These calculated values have been blurred a little, so none is exact.

The approximate r2SCAN value of the activation energy for diffusion for Pt migration by the vacancy mechanism in Ti (P63/mmc, hcp, on Ti's site, paired with a vacancy of Ti) is about 3.46 eV.
Q: What is the approximate r2SCAN+rVV10 energy per unit area to separate the interface into unrelaxed slabs for the HfN (100)/1L-PbI₂ junction (remark: the sheet didn't stay whole)? A: about 1.9 J/m².
Checked the approximate HSE06 metastable ε(2-/3-) − Ev for a defect pair of antisite zinc on the gallium sublattice and a vacant indium site (Zn_{Ga}–Va_{In}) in ZnGaInO₄ (P2/m, No. 10, an ordered alloy) (remark: Zn_Ga–v_In can rearrange into a lower defect) and got 1.3 eV.
Evaluating the max. ETS over solute jumps for vacancy-mediated tin diffusion on the gallium sublattice in GaSb (F4̄3m, No. 216, zinc-blende, 2- charge state) with approximate r2SCAN gives about 1.60 eV.
In the case of a defect pair of a manganese dopant on a gallium site and lithium in an interstitial position (Mn_{Ga}–Liᵢ) in α-GaN, the association energy (positive if bound) for neutral defects from approximate HSE06 is 2.01 eV.
The approximate r2SCAN ε(+/-) − Ev for a defect pair of a carbon dopant on an oxygen site and an yttrium dopant on a zirconium site (C_{O}–Y_{Zr}) in ZrHfO₄ (Pc, No. 7, an ordered alloy) is about 2.57 eV.
When Ge on Y's site next to interstitial H in cubic Y2O3 (Ia-3) is treated with approximate HSE06, the metastable ε(2+/+) − Ev is 3.9 eV.
With approximate HSE06, the association energy (positive if bound) for neutral defects for a defect pair of substitutional boron and a monovacancy (B_{Si}–Va_{Si}) in c-Si is about 1.0 eV.
The approximate r2SCAN+rVV10 prediction for the energy per unit area to separate the interface into unrelaxed slabs of the NiAl (110)/1L-GaTe junction is about 0.6 J/m².
With exchange and correlation described by approximate HSE06, the barrier to long-range migration in three dimensions for nickel interstitial migration in BAs (F4̄3m, No. 216, zinc-blende, neutral charge state) is about 1.3 eV.
